These calculated values have been blurred a little, so none is exact

With approximate HSE06, we obtain for the Hf_La-V_La complex in A-type La2O3 (remark: the host may rearrange around v_La(-1)) a pair binding energy (Hf_La(+1) + v_La(-1) → Hf_La–v_La(0)) of 0.82 eV. With approximate HSE06, we obtain for the Ti monovacancy with a single H interstitial as its nearest neighbour in tetragonal SrTiO3 in I4/mcm (remark: sensitive to the host's soft mode; the perfect host can distort, which the reference lacks; v_Ti can rearrange into a lower defect) a binding energy (positive if they attract) (v_Ti(-4) + H_i(+1) → v_Ti–H_i(-3)) of 1.31 eV. Calculations on the O_i defect in the first coordination shell of the O interstitial in HfZrO4 in Pc (an ordered alloy) with approximate HSE06 yield a binding energy with pair and constituents neutral of 0.38 eV. Calculations on the Al_Ga-V_O complex in β-Ga2O3 with approximate HSE06 yield a binding energy of the pair in charge state 0 of 0.05 eV. Calculations on a Mn interstitial in diamond cubic Si in Fd-3m with approximate HSE06 yield a ε(+1/0) above the valence band maximum of 0.93 eV. With approximate HSE06, we obtain for the Cl_Se-Cl_Se complex in bulk 2H-WSe2 a binding energy (positive if they attract) (Cl_Se(0) + Cl_Se(0) + e⁻ → Cl_Se–Cl_Se(-1)) of 0.6 eV. With approximate HSE06, we obtain for substitutional Si on the As site with H at an interstitial site as its nearest neighbour in zinc-blende BAs a neutral binding energy of 2.6 eV. With approximate HSE06, we obtain for a nearest-neighbor pair of N in place of one O atom and a Ga atom occupying a Zn site in wurtzite ZnO a reaction energy gain for Ga_Zn(+1) + N_O(0) → Ga_Zn–N_O(+1) of 0.27 eV. With approximate HSE06, we obtain for a vacancy on the In sublattice and Mo on the In sublattice side by side in bixbyite In2O3 (remark: the host may rearrange around Mo_In–v_In(+3)) a ε(+3/0) referenced to the valence band edge of 1.17 eV. Calculations on B_Sc with a neighbouring V_Sc with charge -3 in Sc2O3 in Ia-3 (bixbyite) with approximate HSE06 yield a migration barrier (in all three dimensions) of 2.95 eV. Calculations on a nearest-neighbor pair of the Mo vacancy and substitutional Se on the S sublattice in bulk 2H-MoS2 with approximate HSE06 yield a fixed-charge binding energy for Se_S(0) + v_Mo(-1) → Se_S–v_Mo(-1) of -0.04 eV. Calculations on a complex of C replacing a N atom and Ge in place of one Si atom in beta-Si3N4 with approximate HSE06 (remark: some electrons of C_N–Ge_Si(-3) may be the host's own) yield a fixed-charge binding energy for C_N(-1) + Ge_Si(-2) → C_N–Ge_Si(-3) of -1.69 eV.